However they are worded, all statements below give machine-learned estimates of the named method's results, not calculations or measurements. Some random noise has been added.

Entry for an interface between Zr$_{5}$Ge$_{3}$ and Ge(111) containing a single platinum interstitial (remark: an idealized interface): surrogate r2SCAN meta-GGA dopant segregation energy = -2.5 eV.
The work of separation after relaxation for an overlayer of RuAl(110) on LaAlO$_{3}$(10$\bar{1}$4) with carbon at a dose of 1.2e15 cm^-2 at the buried interface (remark: this method failed a lab check: a work of adhesion's change between two substrates), according to surrogate r²SCAN+rVV10, is 0.9 J m-2.
When Pt on Zn's site next to Sb on S's site in zinc-blende ZnS (F-43m) is treated with surrogate HSE06 hybrid DFT, the binding energy for neutral defects (isolated defects minus complex) is 3.1 eV.
The predicted relaxed interfacial work of separation for a layer of Au(001) on a substrate of CoSi(110) with 12.3 atoms of nitrogen per square nanometre sandwiched between them (remark: not checked against measurements), using surrogate r2SCAN meta-GGA, is 0.53 J m-2.
